Machine-learning estimates, not calculations

We ran ML-r2SCAN+rVV10 on trivanadium silicide (100) (Pm-3n) on an arsenic(0001) (R-3m) substrate and found that its work of separation W_sep is 2.5 J m-2.
We ran ML-r2SCAN+rVV10 on Nb₃Au(100) (Pm-3n) on a dizirconium silicide (101) (I4/mcm) substrate and found that its work of separation W_sep is 3.9 J m-2.
We ran ML-r2SCAN+rVV10 on P-6m2 WC(11-20) on R-3m KPrS2(10-14) (remark: this method failed a lab check: work of separation) and found that its work of separation W_sep is 1.3 J m-2.
We ran ML-r2SCAN+rVV10 on the cobalt aluminide (110)/vanadium nitride (110) interface (remark: this method has passed no lab check, and failed one on pairs that react) and found that its work of separation W_sep is 3.6 J m-2.
We ran ML-r2SCAN+rVV10 on Sr(111) on MoSi2(101) (molybdenum disilicide structure) (remark: this method has passed no lab check, and failed one on pairs that react) and found that its work of separation W_sep is 2.1 J m-2.
When TmAu(110) (Pm-3m) on a cuprous oxide (110) (Pn-3m) substrate is calculated with ML-r2SCAN+rVV10 (remark: this method failed a lab check: work of separation), the work of separation W_sep is 3 J m-2.
We ran ML-r2SCAN+rVV10 on the magnesium(0001)/potassium tantalate (110) interface (remark: this method failed a lab check: a work of adhesion's change between two substrates) and found that its work of separation W_sep is 1 J m-2.
When the scandium(0001)/lithium phosphate (110) interface is calculated with ML-r2SCAN+rVV10 (remark: this method failed a lab check: a work of adhesion's change between two substrates), the work of separation W_sep is 0.9 J m-2.
We ran ML-r2SCAN+rVV10 on I-42d MgGeP2(101) on P42/mnm MnO2(110) and found that its work of separation W_sep is 1.8 J m-2.
We ran ML-r2SCAN+rVV10 on NdPt₂(100) (Fd-3m) on a LaCd(100) (Pm-3m) substrate and found that its work of separation W_sep is 3.1 J m-2.
We ran ML-r2SCAN+rVV10 on Pm-3m TiTc(111) on P6/mmm SrAg5(10-10) and found that its work of separation W_sep is 2.6 J m-2.
When beryllium(0001) (P6₃/mmc) on a niobium diantimonide (20-1) (C2/m) substrate is calculated with ML-r2SCAN+rVV10, the work of separation W_sep is 1.4 J m-2.
We ran ML-r2SCAN+rVV10 on the rhodium(111)/Al-terminated Ti₂AlC(0001) interface (remark: this method has passed no lab check, and failed one on pairs that react) and found that its work of separation W_sep is 5 J m-2.
When P21/c Ba2Bi2O5(10-1) on R-3m RbNdSe2(0001) is calculated with ML-r2SCAN+rVV10, the work of separation W_sep is 0.7 J m-2.
We ran ML-r2SCAN+rVV10 on the strontium(001)/scandium diboride (10−11) interface (remark: this method has passed no lab check, and failed one on pairs that react) and found that its work of separation W_sep is 1.6 J m-2.
When cadmium(10-11) (P6₃/mmc) on a Mn₅Ge₃(10-10) (P6₃/mcm) substrate is calculated with ML-r2SCAN+rVV10, the work of separation W_sep is 1.7 J m-2.
When Fm-3m ThO2(111) on Fm-3m Na2S(111) is calculated with ML-r2SCAN+rVV10, the work of separation W_sep is 0.3 J m-2.
When nickel(II) sulfide (11-20) (R3m) on a tantalum diboride (0001) (P6/mmm) substrate is calculated with ML-r2SCAN+rVV10, the work of separation W_sep is 3.9 J m-2.
When Zr(0001) on HfO2(001) (baddeleyite structure) is calculated with ML-r2SCAN+rVV10 (remark: this method failed a lab check: a work of adhesion's change between two substrates), the work of separation W_sep is 2.6 J m-2.
We ran ML-r2SCAN+rVV10 on hafnium nitride (100) (Fm-3m) on a bismuth ruthenate (100) (Fd-3m) substrate and found that its work of separation W_sep is 3.3 J m-2.
When beryllium(0001) (P6₃/mmc) on an indium monosulfide (101) (Pnnm) substrate is calculated with ML-r2SCAN+rVV10 (remark: this method failed a lab check: work of separation), the work of separation W_sep is 1.1 J m-2.
When Ru₄Si₃(001) (Pnma) on a Zn₂PN₃(100) (Cmc2₁) substrate is calculated with ML-r2SCAN+rVV10 (remark: this method failed a lab check: work of separation), the work of separation W_sep is 1.8 J m-2.
We ran ML-r2SCAN+rVV10 on Cu(111) on Ni2Si(100) (Co2Si structure) (remark: this method has passed no lab check, and failed one on pairs that react) and found that its work of separation W_sep is 3.1 J m-2.
When indium antimonide (110) (F-43m) on a lanthanum scandate (100) (Pnma) substrate is calculated with ML-r2SCAN+rVV10, the work of separation W_sep is 0.5 J m-2.